# Predictions of a model fitted to DFT (not calculations)

We ran ML-hybrid DFT (HSE06) on tetragonal InTeI in #88 (remark: without LO-TO splitting) and found that its highest phonon wavenumber at q = 0 (without LO–TO splitting) is 192 cm-1.

We ran ML-DFT (r2SCAN) on trigonal calcium metaantimonate (CaSb<sub>2</sub>O<sub>6</sub>) in #162 (remark: without LO-TO splitting) and found that its highest phonon wavenumber at q = 0 (without LO–TO splitting) is 676 cm-1.

We ran ML-r2SCAN+rVV10 on trigonal Bi<sub>2</sub>CaSr<sub>2</sub> in #164 (remark: without LO-TO splitting) and found that its highest phonon wavenumber at q = 0 (without LO–TO splitting) is 149 cm-1.

When Ba3Ag4 in R-3 is calculated with ML-DFT (r2SCAN) (remark: without LO-TO splitting), the highest phonon wavenumber at q = 0 (without LO–TO splitting) is 119 cm-1.

When BaSrYSbO6 in P-1 is calculated with ML-DFT (r2SCAN) (remark: without LO-TO splitting), the highest phonon wavenumber at q = 0 (without LO–TO splitting) is 751 cm-1.

When rhombohedral TiAlLaBaO<sub>6</sub> in #146 is calculated with ML-r2SCANh (remark: without LO-TO splitting), the highest phonon wavenumber at q = 0 (without LO–TO splitting) is 781 cm-1.

When RbLuCl4 in P21/c is calculated with ML-DFT (r2SCAN) (remark: without LO-TO splitting), the highest phonon wavenumber at q = 0 (without LO–TO splitting) is 298 cm-1.

When ReBr4 in P2/c is calculated with ML-r2SCAN+rVV10 (remark: without LO-TO splitting), the highest phonon wavenumber at q = 0 (without LO–TO splitting) is 277 cm-1.